These calculated values have been blurred a little, so none is exact

Crystal, Space group, System, Functional, Remark, Result
monoclinic ordered Hf0.5Zr0.5O2, "Pc, #7", "Sr substituting for Hf paired with Sr substituting for Hf, ordered arrangement of the alloy atoms", approximate hybrid DFT (HSE06), the host may rearrange around Sr_Hf–Sr_Hf(+1); a lower state of Sr_Hf–Sr_Hf(+1) may be missing; the host may rearrange around Sr_Hf–Sr_Hf(0), ε(+/0) − E_v 0.64 eV
wurtzite GaN, P63mc, Be on Ga's site next to F on N's site, approximate hybrid DFT (HSE06), -, ε(+/−) − E_v 3.02 eV
wurtzite OZn, -, Al substituting for Zn paired with Sn substituting for Zn, approximate hybrid DFT (HSE06), -, association energy (positive if bound) for Al_Zn^+ + Sn_Zn^2+ -> (Al_Zn-Sn_Zn)^3+ -0.57 eV
monoclinic HfO2, "P2_1/c, #14", C substituting for O paired with C substituting for O, approximate hybrid DFT (HSE06), a level of C_O–C_O may be missing, ε(0/−) − E_v 3.82 eV